Properties predicted by machine learning for known or invented materials (not simulated directly)

Within ML-r2SCAN+rVV10, monolayer HfSe2 on AuAl2(111) is found to have a unrelaxed work of separation of 0.7 J/m². Within ML-r2SCAN+rVV10, monolayer MoS2 on graphite is found to have a unrelaxed work of separation of 0.3 J/m². Within ML-r2SCAN+rVV10, monolayer GeSe on PdBi2 is found to have a unrelaxed work of separation of 0.4 J/m². ML WSi₂N₄ supported on Ta(110) was studied in ML-r2SCAN+rVV10, where its unrelaxed work of separation equals 0.3 J/m². ML BiOI supported on Ta(110) was studied in ML-r2SCAN+rVV10, where its unrelaxed work of separation equals 0.8 J/m². Within ML-r2SCAN+rVV10, ML Sb₂Te₃ supported on Pd(100) is found to have a unrelaxed work of separation of 2.4 J/m². ML α-In₂Se₃ (tetrahedral In down) supported on Cu(100) was studied in ML-r2SCAN+rVV10, where its unrelaxed work of separation equals 0.9 J/m². ML ZrNCl supported on TaSe₂ was studied in ML-r2SCAN+rVV10, where its unrelaxed work of separation equals 0.2 J/m². ML WSe₂ supported on 1T-TaS₂ was studied in ML-r2SCAN+rVV10, where its unrelaxed work of separation equals 0.3 J/m². ML PtTe₂ supported on AuIn₂(111) was studied in ML-r2SCAN+rVV10, where its unrelaxed work of separation equals 0.6 J/m². ML SnS₂ supported on Cu(100) was studied in ML-r2SCAN+rVV10, where its unrelaxed work of separation equals 3.9 J/m². Within ML-r2SCAN+rVV10, ML GaTe supported on AuAl₂(111) is found to have a unrelaxed work of separation of 0.4 J/m². Within ML-r2SCAN+rVV10, ML GaTe supported on ZrSiTe is found to have a unrelaxed work of separation of 0.2 J/m². Within ML-r2SCAN+rVV10, monolayer TiS3 on Au(111) is found to have a unrelaxed work of separation of 0.6 J/m². ML BiOBr supported on CoSi₂(110) was studied in ML-r2SCAN+rVV10, where its unrelaxed work of separation equals 0.3 J/m². Within ML-r2SCAN+rVV10, ML BiOI supported on Au(110) is found to have a unrelaxed work of separation of 0.5 J/m².